Task: estimate the ML-r²SCAN, quasi-harmonic to first order result for Ti3Co2O (space group I-4m2).
Answer: mean linear thermal expansion at 300 K by r2SCAN 8 10⁻⁶/K

Q: What does ML-r2SCAN meta-GGA give for Cu(IO3)2 (space group P21)?
A: The estimated band gap is 1.3 eV.

Q: What does ML-r2SCAN meta-GGA give for K3ScNp2O9 (space group P-3m1)?
A: The bulk modulus is 125 GPa.

Q: What does ML-HSE06+D3 give for Li2BiSbSe2S2 (space group R-3m)?
A: The formation energy is -0.8 eV/atom.

Task: estimate the ML-r2SCAN meta-GGA result for NaErO2 (space group Ccc2).
Answer: static dielectric constant 12

Task: estimate the ML-r2SCAN meta-GGA result for CaFPt4Sn2 (space group P-6m2).
Answer: formation energy -1.0 eV/atom

Q: What does ML-r²SCAN+D3 give for a-As–Te–Se (19 at.% As, 53 at.% Te and 28 at.% Se) (remark: a learned potential made the glass)?
A: The estimated gap without tail states is 1.1 eV.

Task: estimate the ML-HSE06 hybrid DFT result for O vacancy in KLaW2O8 (space group I-4) (remark: further charges may be stable).
Answer: transition level above valence band (+1/0) 3.6 eV

Task: estimate the ML-r²SCAN on a learned potential's paths result for gold diffusing interstitially in BaAu2 (space group I41/amd) (path: the easiest).
Answer: migration barrier 0.2 eV

Task: estimate the ML-r²SCAN+rVV10 result for Mn2Tl3Cd3Ag17Te18 (space group P4/nmm).
Answer: shear modulus 12 GPa

Task: estimate the ML-r²SCAN+rVV10 result for C15H13ITa2OGe (space group P2221).
Answer: hole mass 6 m_e

Q: What does ML-HSE06 hybrid DFT give for the (010) surface plane of Ba3CI2 (space group Fddd) (from the bulk band edges)?
A: The ionization energy is 3.0 eV.